Estimates from a network trained on simulations

ML-r2SCAN shifted to the HSE06 gap predicts that Ag2YSbO4 (P21) has an α at 589 nm (direct transitions only) of 0.0 per μm.